ML-HSE06 + SOC gives the AlGaAs (Al fraction 0.8125)/ZnSe interface on GaAs(001) (remark: this method failed a lab check) a hole barrier from the first layer into the second of 0.5 eV.
ML-r2SCAN with HSE06's shift predicts that a-Ge–As–Te (18 at.% Ge, 31 at.% As and 51 at.% Te) (remark: a learned potential made the glass; this method failed a lab check) has a predicted Tauc gap of 0.7 eV.
ML-r²SCAN gives amorphous SiO2/HfO2 with a mixed-oxide dipole layer (50% Ge, 50% Mo) (remark: a learned potential made the glass; this method failed a lab check; the HfO2 is largely crystalline) a threshold shift of -0.19 V.
ML-r2SCAN+U gives Br2Cl4Cs3I18Pb3Pu5 [No. 149] a predicted band gap of 1.3 eV.
ML-r2SCAN+rVV10 with HSE06 band edges predicts that a TmTl(100)/MgO(100) stack (remark: this method failed a lab check; 4f levels left out) has an electron barrier of 1.4 eV.
ML-r²SCAN gives KSrV2Ga11O23 [P-1] a mean electron effective mass of 14 electron masses.
ML-r²SCAN predicts that Ba and Si on each other's sites in NaBa3SrSiS4 [I-4] (charge: 0) has an energy to exchange two nearby atoms of 3.7 eV.
an ML model of the study of adsorption in HSE06+D4 (starting from r2SCAN+rVV10's structures) predicts that the (001) face of Ba2S8Sn3 [No. 12] has an adsorption energy of CO by HSE06+D4 of -0.4 eV.
ML-r²SCAN gives the (001) surface of ScFeW [Cmcm] a work function of 3.6 eV.
ML-DD-RSH-CAM with spin-orbit coupling gives Tl3NbS4 [I-43m] a predicted band gap of 3.1 eV.
ML-r2SCAN+rVV10 with HSE06 band edges predicts that Mo(110)/1L GeSe (remark: this method failed a lab check) has an electron barrier of 1.0 eV.
ML-r2SCAN+rVV10, quasi-harmonic to first order gives bismuth antimonide (BiSb) [No. 160] a mean linear thermal expansion at 300 K by r2SCAN of 11 10⁻⁶/K.